Machine-learning estimates, not calculations

crystal & method & remark & ideal work of separation (W$_{sep}$) [J m-2] \\
\hline
Al (001)/TaB (111) stack & ML-estimated r2SCAN+rVV10 & this method has passed no lab check, and failed one on pairs that react & 3.45 \\
In (101)/IrO$_{2}$ (101) stack & ML-estimated r2SCAN+rVV10 & this method has passed no lab check, and failed one on pairs that react & 2.32 \\